Mn<sub>2</sub>TiSe<sub>4</sub> (manganese titanium selenide) (No. 91) was studied in ML-HSE06, where its predicted band gap equals 0.39 eV.

Sr2CuO2(O2) (P-1) was studied in ML-DD-RSH-CAM with spin-orbit coupling, where its predicted band gap equals 2.89 eV.

Within ML-HSE06, BaCd<sub>4</sub>Ge<sub>2</sub> (barium cadmium germanide) (No. 65) is found to have a predicted band gap of 0.00 eV.

Bi<sub>2</sub>CoIrSe<sub>2</sub> (bismuth cobalt iridium selenide) (No. 19) was studied in ML-HSE06, where its predicted band gap equals 0.79 eV.

YMg<sub>3</sub>Sb<sub>3</sub>S<sub>4</sub>Br<sub>10</sub> (No. 160) was studied in ML-DD-RSH-CAM with spin-orbit coupling, where its predicted band gap equals 2.74 eV.

Ba<sub>2</sub>Co<sub>3</sub>SnO<sub>2</sub>F<sub>11</sub> (No. 9) was studied in ML-DD-r2SCANH with spin-orbit coupling, where its predicted band gap equals 4.24 eV.

Cs4TaV2PN8 (P1) was studied in ML-HSE06, where its predicted band gap equals 2.10 eV.

Within ML-HSE06, Mg6Bi2AsN (Fm-3m) is found to have a predicted band gap of 0.92 eV.

Ba<sub>8</sub>Ta<sub>15</sub>TcO<sub>47</sub>F (No. 143) was studied in ML-GW (G₀W₀@r2SCAN), where its predicted band gap equals 3.96 eV.

C<sub>22</sub>H<sub>24</sub>ScN<sub>4</sub>O<sub>8</sub> (No. 2) was studied in ML-HSE06, where its predicted band gap equals 3.77 eV.

MgCd<sub>3</sub>Hg<sub>2</sub>Se<sub>2</sub>S<sub>4</sub> (No. 15) was studied in ML-GW (G₀W₀@HSE06), where its predicted band gap equals 1.98 eV.

Th<sub>2</sub>Sn<sub>3</sub>B<sub>24</sub>H<sub>28</sub> (No. 62) was studied in ML-HSE06, where its predicted band gap equals 1.34 eV.

Rh(NO3)3 (R-3c) was studied in ML-HSE06, where its predicted band gap equals 3.55 eV.

Ca<sub>2</sub>NiCoO<sub>6</sub> (calcium nickel cobalt oxide) (No. 87) was studied in ML-HSE06, where its predicted band gap equals 0.00 eV.

Within ML-HSE06, Fe7Sb3O18 (P312) is found to have a predicted band gap of 3.24 eV.

Within ML-HSE06, Sr<sub>3</sub>CaF<sub>8</sub> (strontium calcium fluoride) (No. 142) is found to have a predicted band gap of 8.97 eV.